Surrogate-model predictions

monoclinic HfO2, complex of a carbon atom at an interstitial site and interstitial potassium / ML-HSE06 (remark: shallow levels aren't counted) / -2/-3 level relative to the VBM: 5.41 eV